# Approximate values from a learned model for real and hypothetical materials

monoclinic Ti2Tl2O7 [C2/m, No. 12]; ML-DFT-r2SCAN; hole effective mass 2.09 m0
rhombohedral AlRb2CsH6 [R3, No. 146]; ML-DFT-r2SCAN; hole effective mass 2.11 m0
monoclinic HfY2CaSe6 [C2/m, No. 12]; ML-DFT-r2SCAN; hole effective mass 0.61 m0
Ba2Nb2S7 [Aem2]; ML-r2SCAN+rVV10; hole effective mass 1.16 m0